According to an ML model of a dielectric-dependent hybrid with spin–orbit coupling, β-Al1.5Ga0.5O3/β-Al0.5In0.5GaO3 on β-Al1.25Ga0.75O3(−201) (remark: this method failed a lab check) has an electron barrier from the first layer into the second of -1.33 eV.
According to an ML model of a dielectric-dependent hybrid with spin–orbit coupling, PbHfO3/PbHf0.25Ti0.75O3, coherently strained to (001)-oriented Sr0.5Pb0.5HfO3 (remark: this method failed a lab check) has an electron barrier from the first layer into the second of -0.86 eV.
At the ML model of a dielectric-dependent hybrid with spin–orbit coupling level, NaNbO3/K0.5Ag0.5TaO3, coherently strained to (001)-oriented KTaO3 (remark: this method failed a lab check) shows an electron barrier from the first layer into the second of 0.49 eV.
At the ML model of a dielectric-dependent hybrid with spin–orbit coupling level, BiScO3/Y0.5Bi0.5Sc0.75Lu0.25O3, coherently strained to (001)-oriented Ba0.5Sr0.5TiO3 (remark: this method failed a lab check) shows an electron barrier from the first layer into the second of 0.77 eV.